Approximate values from a learned model for materials that may not exist:

monoclinic Pt8P2S (C2/m, No. 12)
functional: ML-r2SCAN
predicted band gap: 0.00 eV

F-43m ZnSe(100) on P63mc AlN(10-10)
functional: ML-r2SCAN+rVV10 with HSE06 band edges
valence offset (film less substrate): 1.36 eV

In3NbS6 (I-4m2), (001) surface
functional: ML-RPBE
adsorption energy of N by RPBE: 1.37 eV

Y2Ca2O5 on top of 4H-SiC
functional: ML-r2SCAN with hybrid band edges
remark: a learned potential made the glass; this method failed a lab check
electron barrier: -0.36 eV

Y2PoO5 (Pnma)
functional: ML-HSE06
remark: without LO-TO splitting
highest zone-center phonon frequency: 674 cm-1

monoclinic In2CdF8 (C2/m, No. 12)
functional: ML-HSE06
predicted band gap: 5.29 eV

CaCoO2 (R-3m)
functional: ML-HSE06
electronic permittivity: 4.12

YNiSb(110) [F-43m] on an InGaO3(0001) [P63/mmc] substrate, lattice match 2
functional: ML-r2SCAN+rVV10 with HSE06 band edges
valence offset (film less substrate): 3.57 eV